Estimates for ideal, clean interfaces

[ML-predicted r2SCAN+rVV10] monoclinic Nb2O5(111) with an orthorhombic Y4C5(110) overlayer (remark: this method failed a lab check: work of separation): work of separation W_sep = 2.26 J/m2
[ML-predicted r2SCAN+rVV10] cubic CsH(100) with a hexagonal Zn(0001) overlayer (remark: this method failed a lab check: work of separation): work of separation W_sep = 0.64 J/m2
[ML-predicted r2SCAN+rVV10] I4/mcm Ir3Si(110) on I4/mmm In(001): work of separation W_sep = 3.6 J/m2
[ML-predicted r2SCAN+rVV10] hexagonal ZnO(0001)A with a hexagonal YB2(10-10) overlayer (remark: this method failed a lab check: work of separation): work of separation W_sep = 3.8 J/m2
[ML-predicted r2SCAN+rVV10] cubic TiPtGe(110) with a hexagonal Nb3Se4(10-10) overlayer (remark: this method failed a lab check: work of separation): work of separation W_sep = 1.73 J/m2
[ML-predicted r2SCAN+rVV10] orthorhombic Cu3Al(001) with a cubic Fe3Al(100) overlayer: work of separation W_sep = 3.25 J/m2
[ML-predicted r2SCAN+rVV10] trigonal ZrSe2(0001) with a cubic NdHg(110) overlayer (remark: this method failed a lab check: work of separation): work of separation W_sep = 1.23 J/m2
[ML-predicted r2SCAN+rVV10] P-3m1 Sb2Te(0001) on P63/m Si3N4(0001) (remark: this method failed a lab check: work of separation): work of separation W_sep = 1.28 J/m2
[ML-predicted r2SCAN+rVV10] Pnma NiSi(001) on P42/mnm RuIn3(001) (remark: this method failed a lab check: work of separation): work of separation W_sep = 2.42 J/m2
[ML-predicted r2SCAN+rVV10] P63/mmc Ti3Al(0001) on Fm-3m Na2O(111) (remark: this method failed a lab check: work of separation): work of separation W_sep = 0.55 J/m2
[ML-predicted r2SCAN+rVV10] monoclinic Co2Al9(001) with a cubic CuAu3(100) overlayer: work of separation W_sep = 3.32 J/m2
[ML-predicted r2SCAN+rVV10] WSi2(110) with a Li(110) overlayer (remark: this method has passed no lab check, and failed one on pairs that react): work of separation W_sep = 1.98 J/m2